Estimated by a model fitted to DFT

| Compound | Case | Functional | E_b (F_i⁰ + K_i⁺¹ ⇌ (F_i–K_i)⁺¹, positive means attraction) [eV] |
|---|---|---|---|
| baddeleyite-type hafnium oxide | F interstitial adjacent to the K interstitial | ML-estimated HSE06 | 0.43 |